LaRu4Sb12 (P42/mcm) | ML-r²SCAN | highest plasma frequency 1.8 eV
Ga3Ge (P6_3/mmc) | ML-r²SCAN | highest plasma frequency 10.1 eV
LaSr2AuSn (I4mm) | ML-r²SCAN | highest plasma frequency 2.7 eV
La2NiHfS5 (Cmc2_1) | ML-r²SCAN | highest plasma frequency 0.4 eV
FeCo4Pt (P-6) | ML-r²SCAN | highest plasma frequency 6.1 eV
Ti3Fe8Ge (R3m) | ML-r²SCAN | highest plasma frequency 2.8 eV
Pd9AuAl2 (P4/mmm) | ML-r²SCAN | highest plasma frequency 4.3 eV
Sr3In11 (Immm) | ML-r²SCAN | highest plasma frequency 4.8 eV
Ba6La8Mg3Zn5Au4 (P4mm) | ML-r²SCAN | highest plasma frequency 2.5 eV
YTeS (Cmcm) | ML-r2SCAN+rVV10 | highest plasma frequency 6.2 eV
Ca2Cu7Zn (P-4m2) | ML-r²SCAN | highest plasma frequency 6.0 eV
SmMg2Si2 (P4/nmm) | ML-r²SCAN | highest plasma frequency 4.8 eV
Hf3Ir3GaGe2 (P-62m) | ML-r²SCAN | highest plasma frequency 5.5 eV
SrLaC (C2/m) | ML-r²SCAN | highest plasma frequency 2.9 eV
VRu (Pmma) | ML-r²SCAN | highest plasma frequency 3.8 eV
Tb2Ir3Ga (R-3m) | ML-r²SCAN | highest plasma frequency 4.3 eV
MoAlSi (P3_212) | ML-r²SCAN | highest plasma frequency 3.4 eV
Zr18InNi2As2Se4 (P-6m2) | ML-r²SCAN | highest plasma frequency 3.3 eV
Ba2Ca15Cr2In (P3) | ML-r²SCAN | highest plasma frequency 1.5 eV
Y2Cu (Cm) | ML-r²SCAN | highest plasma frequency 2.4 eV
Ca5Mg4Ga (P4/mmm) | ML-r²SCAN | highest plasma frequency 5.1 eV
Ti3AlSb3Pd12Au (P4/mmm) | ML-r²SCAN | highest plasma frequency 3.3 eV
Y6AuS5 (C2/m) | ML-r²SCAN | highest plasma frequency 2.8 eV
Sr4Zn (I4/m) | ML-r²SCAN | highest plasma frequency 2.9 eV